Estimates, from a fitted model

compound | ML-estimated electrical resistivity [μΩ cm]
Gd₂Al | 160
As₀.₆₆Sb₀.₃₄ (Cmce, #64) | 90
SrCo1.9Ni0.1As2 (I4/mmm) | 73
CaGa₄Ge | 59
CsAs2Ru2 | 130
Ni₁₇S₁₅ | 61
MnCr2Te4 | 672
Ca₃Sn₁₃Os₄ | 170